Estimates, from a fitted model

The ML-estimated total thermal conductivity exhibited by Cd9Zn3Ga2Ag2S16 is 1.76 W/(m K).
FePt2 — ML-estimated thermal conductivity: 0.70 W/(cm K)